{"formula": "amorphous As36Ge15Te49", "xc": "ML-r2SCAN+D3", "remark": "a learned potential made the glass", "formation energy [eV per atom]": 0.1}
{"formula": "a-Ge7Se88S5", "xc": "ML-r2SCAN+D3", "remark": "a learned potential made the glass", "formation energy [eV per atom]": 0.0}
{"formula": "a-Si0.67Ta0.33O1.797N0.245", "xc": "ML-r²SCAN", "remark": "a learned potential made the glass", "formation energy [eV per atom]": -2.6}
{"formula": "amorphous 37.5Ta2O5-52.9SiO2-9.6La2O3 (mol%)", "xc": "ML-r²SCAN", "remark": "a learned potential made the glass", "formation energy [eV per atom]": -3.1}
{"formula": "a-Si0.54Ta0.46O1.54N0.46", "xc": "ML-r²SCAN", "remark": "a learned potential made the glass", "formation energy [eV per atom]": -2.4}
{"formula": "amorphous 38.9Y2O3-55.6SiO2-5.6MgO (mol%)", "xc": "ML-r²SCAN", "remark": "a learned potential made the glass", "formation energy [eV per atom]": -3.4}
{"formula": "amorphous 66TiO2-34MgO (mol%)", "xc": "ML-r²SCAN", "remark": "a learned potential made the glass", "formation energy [eV per atom]": -2.9}
{"formula": "a-Al0.54Sr0.44Ta0.02O1.045N0.17", "xc": "ML-r²SCAN", "remark": "a learned potential made the glass", "formation energy [eV per atom]": -2.8}
{"formula": "amorphous Ga24Si8Se68", "xc": "ML-r2SCAN+D3", "remark": "a learned potential made the glass", "formation energy [eV per atom]": -0.4}
{"formula": "a-Sb17Te57Se26", "xc": "ML-r2SCAN+D3", "remark": "a learned potential made the glass", "formation energy [eV per atom]": 0.0}
{"formula": "amorphous Sb43Y29Sc22Al6 oxide", "xc": "ML-r²SCAN", "remark": "a learned potential made the glass", "formation energy [eV per atom]": -2.8}
{"formula": "amorphous Al79Zr10As11 oxide", "xc": "ML-r²SCAN", "remark": "a learned potential made the glass", "formation energy [eV per atom]": -3.0}